Formula; Symmetry; Case; Method; Remark; Result
SrCaRu₂Os₂As₄; C222; neutral vacancy on the Ca sublattice (V(Ca)), Ca-rich limit; ML-r2SCAN; -; defect formation energy 3.31 eV
junction between In₀.₅Ga₀.₅As₀.₉₃₇₅Sb₀.₀₆₂₅ and Cd₀.₁₂₅Mg₀.₈₇₅Se₀.₉₃₇₅Te₀.₀₆₂₅ on GaSb(001); -; -; ML-HSE06+SOC; this method failed a lab check; ΔEv (In₀.₅Ga₀.₅As₀.₉₃₇₅Sb₀.₀₆₂₅ relative to Cd₀.₁₂₅Mg₀.₈₇₅Se₀.₉₃₇₅Te₀.₀₆₂₅) 1.49 eV
monolayer WS2 on ZrTe2; -; -; ML-r²SCAN+rVV10 with HSE06 band edges; this method failed a lab check; n-type Schottky barrier height 1.19 eV
HgZn₃Se₄; P-43m; Zn-on-Hg antisite defect (Zn(Hg)), defect formation energy minimized over growth conditions; ML-r²SCAN+rVV10 with HSE06 band edges; further charges may be stable; formation energy for EF in the middle of the band gap -0.07 eV
Al0.1875Ga0.8125P0.875Sb0.125/GaAs on Al0.0625Ga0.9375P(001); -; -; ML-HSE06+SOC; this method failed a lab check; ΔEc (GaAs relative to Al₀.₁₈₇₅Ga₀.₈₁₂₅P₀.₈₇₅Sb₀.₁₂₅) 0.09 eV
CsTlB2Cl8; P-3; -; ML-r²SCAN+rVV10; -; effective mass of electrons 1.46 m_e
C13H15N3O2; P-1; -; ML-r²SCAN+rVV10; -; hole eff. mass 8.9 m_e
amorphous Sn49Zn28Al16Hf7 oxide; -; -; ML-r²SCAN+rVV10; a learned potential made the glass; mass density ρm 6.21 g cm⁻³
Y₂Al₃ (100); Fdd2; -; ML-r2SCAN; -; work function 3.48 eV
Ru₃Ir on a-ZrO₂; -; -; ML-r2SCAN; "a learned potential made the glass; this method failed a lab check"; effective work function (EWF) 4.55 eV
AgGe₃Cu; P4/nbm; -; ML-r2SCAN; -; ħω_p 5.47 eV
Ru₂InP; P2₁; -; ML-r²SCAN+rVV10; -; G-modulus 71 GPa